NbN on CdTe(110) / ML-r2SCAN with HSE06 band edges (remark: this method failed a lab check) / Schottky barrier to the conduction band: 0.25 eV
La5Si3/BAs(001) contact / ML-r2SCAN with HSE06 band edges (remark: this method failed a lab check) / Schottky barrier to the conduction band: 1.13 eV
CoZn13/InGaP2(001) contact / ML-r2SCAN with HSE06 band edges (remark: this method failed a lab check) / Schottky barrier to the conduction band: 0.86 eV
MoRh3 on 3C-SiC(110) / ML-r2SCAN with HSE06 band edges (remark: this method failed a lab check) / Schottky barrier to the conduction band: 0.72 eV
MoNi4/Si(001) contact, with segregated S / ML-r2SCAN with HSE06 band edges (remark: this method failed a lab check) / Schottky barrier to the conduction band: 0.48 eV
RhTe2/GaN(000-1) contact / ML-r2SCAN with HSE06 band edges (remark: this method failed a lab check) / Schottky barrier to the conduction band: 2.30 eV
RhPb2/InAlAs2(110) contact / ML-r2SCAN with HSE06 band edges (remark: this method failed a lab check) / Schottky barrier to the conduction band: 0.63 eV
NbNi3/GaN(0001) contact / ML-r2SCAN with HSE06 band edges (remark: this method failed a lab check) / Schottky barrier to the conduction band: 1.04 eV
V3Ir on Ga2AsSb(001) / ML-r2SCAN with HSE06 band edges (remark: this method failed a lab check) / Schottky barrier to the conduction band: 0.21 eV
PtTe2/Ge(001) contact / ML-r2SCAN with HSE06 band edges (remark: this method failed a lab check) / Schottky barrier to the conduction band: 0.57 eV
AuSn on InAlP2(001) / ML-r2SCAN with HSE06 band edges (remark: this method failed a lab check) / Schottky barrier to the conduction band: 1.24 eV
Ta2B/BAs(110) contact / ML-r2SCAN with HSE06 band edges (remark: this method failed a lab check) / Schottky barrier to the conduction band: 1.28 eV
Ti3Pt/AlGaAs2(001) contact / ML-r2SCAN with HSE06 band edges (remark: this method failed a lab check) / Schottky barrier to the conduction band: 0.81 eV
YTe/F-terminated diamond(110) contact / ML-r2SCAN with HSE06 band edges (remark: this method failed a lab check) / Schottky barrier to the conduction band: 0.63 eV
V3Pt/AlN(000-1) contact / ML-r2SCAN with HSE06 band edges (remark: this method failed a lab check) / Schottky barrier to the conduction band: 2.28 eV
Ti2AlN/CdS(0001) contact / ML-r2SCAN with HSE06 band edges (remark: this method failed a lab check) / Schottky barrier to the conduction band: -0.21 eV
LaSe/SiGe(110) contact / ML-r2SCAN with HSE06 band edges (remark: this method failed a lab check) / Schottky barrier to the conduction band: 0.91 eV
Ag on 6H-SiC(000-1) / ML-r2SCAN with HSE06 band edges (remark: this method failed a lab check) / Schottky barrier to the conduction band: 1.27 eV
Ni2Ge/Si(110) contact, with segregated Se / ML-r2SCAN with HSE06 band edges (remark: this method failed a lab check) / Schottky barrier to the conduction band: 0.29 eV
Sc5Sn3/ZnO(0001) contact / ML-r2SCAN with HSE06 band edges (remark: this method failed a lab check) / Schottky barrier to the conduction band: -0.53 eV
Zr2Ag/3C-SiC(001) contact / ML-r2SCAN with HSE06 band edges (remark: this method failed a lab check) / Schottky barrier to the conduction band: 0.26 eV
FeB4/AlN(0001) contact / ML-r2SCAN with HSE06 band edges (remark: this method failed a lab check) / Schottky barrier to the conduction band: 2.44 eV
ZrNi on GaN(0001) / ML-r2SCAN with HSE06 band edges (remark: this method failed a lab check) / Schottky barrier to the conduction band: 0.68 eV
NbRh/Ge(111) contact / ML-r2SCAN with HSE06 band edges (remark: this method failed a lab check) / Schottky barrier to the conduction band: 0.57 eV